Estimates, from a fitted model

# ML-estimated total thermal conductivity [W/mK]; ML-estimated shear modulus [gigapascals]; ML-estimated Debye temperature [kelvins]
SnSbSe: 1.2, 19, 190
LaAgSe2: 0.9, 24, 215
Pt0.94Ti0.06: 34, 68, 238
Pr2Ge2O7: 2.2, 53, 423
Ca3ErO6Rh: 2.0, 68, 463
TaI5: 0.69, 7.1, 99.3
Te2NiAs2: 10, 23, 215
CuSnO3 (R-3c, rhombohedral): 6.7, 71, 458
Zr1.12Pt0.882Pd0.098Sn0.9: 5.5, 66, 315
Sc1.1In0.9Si2O7: 6.5, 72, 615
La12Ge7Te10As10: 1.3, 30, 231
Sr2MgSb2: 1.1, 21, 226
Tb9NbSe7S9: 1.1, 39, 273
TlLuTe2 (Fm-3m, cubic): 1.0, 20, 153
BaBe2As2: 4.2, 44, 348
Sr10Ca6Eu2Si9: 1.2, 23, 262